At the ML-r2SCAN+U+rVV10 level, TlGeTiCl6 in #149 shows an electron band mass of 10.3 mₑ.
At the ML-DFT (r2SCAN) level, MgGa2TeS6 in #15 shows an electron band mass of 0.79 mₑ.